{"formula": "Mg3MoN4", "sg": "No. 31", "case": "N_Mo, under the most favorable growth conditions for the defect", "xc": "ML-r2SCAN with HSE06 band edges", "remark": "further charges may be stable", "formation energy with the Fermi level at midgap [eV]": 7.72}
{"formula": "orthorhombic FeSi2", "case": "H_i, under the most favorable growth conditions for the defect", "xc": "ML-r2SCAN with HSE06 band edges", "remark": "further charges may be stable", "formation energy with the Fermi level at midgap [eV]": 1.48}
{"formula": "RuOsTe4", "sg": "No. 14", "case": "H_i", "xc": "an ML model of the study of a defect (r2SCAN+rVV10, against HSE06's band edges)", "remark": "further charges may be stable", "ΔHf of the defect at EF = E_VBM + Eg/2 in its most favorable growth limit [eV]": 1.20}
{"formula": "Sr2ZnMoO6", "sg": "I4/m", "case": "Mn on Zn's site, in the growth that favours it most", "xc": "ML-r2SCAN with HSE06 band edges", "remark": "further charges may be stable", "formation energy with the Fermi level at midgap [eV]": -2.18}
{"formula": "Mg3CaO4", "sg": "No. 215", "case": "Ca_i, under the most favorable growth conditions for the defect", "xc": "ML-r2SCAN with HSE06 band edges", "remark": "further charges may be stable", "formation energy with the Fermi level at midgap [eV]": -0.20}
{"formula": "AgMg2AlS4", "sg": "#31", "case": "Er atom occupying an Ag lattice site", "xc": "an ML model of the study of a defect (r2SCAN, against HSE06's band edges)", "remark": "further charges may be stable", "ΔHf of the defect at EF = E_VBM + Eg/2 in its most favorable growth limit [eV]": 2.30}
{"formula": "NaTi2SbO6", "sg": "No. 146", "case": "V_O, under the most favorable growth conditions for the defect", "xc": "ML-r2SCAN with HSE06 band edges", "remark": "further charges may be stable", "formation energy with the Fermi level at midgap [eV]": 1.72}
{"formula": "BaMgAsF", "sg": "No. 11", "case": "Al_Mg, under the most favorable growth conditions for the defect", "xc": "ML-r2SCAN with HSE06 band edges", "remark": "further charges may be stable", "formation energy with the Fermi level at midgap [eV]": -0.03}
{"formula": "matlockite-type NdOCl", "case": "Zr_Nd, under the most favorable growth conditions for the defect", "xc": "ML-r2SCAN with HSE06 band edges", "remark": "further charges may be stable", "formation energy with the Fermi level at midgap [eV]": -0.50}
{"formula": "W2O4(P2O7)", "sg": "No. 62", "case": "Cl_O, under the most favorable growth conditions for the defect", "xc": "ML-r2SCAN with HSE06 band edges", "remark": "further charges may be stable", "formation energy with the Fermi level at midgap [eV]": -0.49}
{"formula": "Cd3Te2Se", "sg": "No. 9", "case": "Ge_Se, under the most favorable growth conditions for the defect", "xc": "ML-r2SCAN+rVV10 with HSE06 band edges", "remark": "further charges may be stable", "formation energy with the Fermi level at midgap [eV]": 1.94}
{"formula": "Be2SnGeAs4", "sg": "I-4", "case": "O on As's site, in the growth that favours it most", "xc": "ML-r2SCAN with HSE06 band edges", "remark": "further charges may be stable", "formation energy with the Fermi level at midgap [eV]": 3.39}